A fitted model's guesses for known or invented materials:

compound	symmetry	functional	result
Ba6Ra9Ga10Sn5O40	P21/m	ML-r²SCAN	hole effective mass along the c axis 5.1 mₑ
SrBe2As2	Pnma, no. 62	ML-r2SCAN+rVV10	mean vibrational frequency 265 cm^-1